Task: estimate the ML-r2SCAN result for CePuBe8Zn2O14 (space group #14).
Answer: shear modulus 92 GPa

Task: estimate the ML-r2SCAN result for Sr7As4O19 (space group #2).
Answer: shear modulus 32 GPa

Q: What does ML-r2SCAN give for ScRhPtIn (space group I-4m2)?
A: The shear modulus is 73 GPa.

Q: What does ML-r2SCAN give for Ga9Ge2CoAs6 (space group #44)?
A: The shear modulus is 42 GPa.

Task: estimate the ML-r2SCAN result for CrBAsO (space group Pmc21).
Answer: shear modulus 69 GPa

Task: estimate the ML-r2SCAN result for CaCdSe2 (space group R-3m).
Answer: shear modulus 30 GPa

Task: estimate the ML-r2SCAN result for AuAlWO6 (space group #14).
Answer: shear modulus 66 GPa

Q: What does ML-r2SCAN+rVV10 give for Ba3NTe (space group #194)?
A: The shear modulus is 12 GPa.

Q: What does ML-r2SCAN give for WPtBe4 (space group F-43m)?
A: The shear modulus is 156 GPa.

Task: estimate the ML-r2SCAN result for HfTa8MoAl2 (space group #66).
Answer: shear modulus 57 GPa

Q: What does ML-r2SCAN give for TaOs3B4 (space group #63)?
A: The shear modulus is 179 GPa.

Q: What does ML-r2SCAN+U give for Ag4WO5 (space group #82)?
A: The shear modulus is 7 GPa.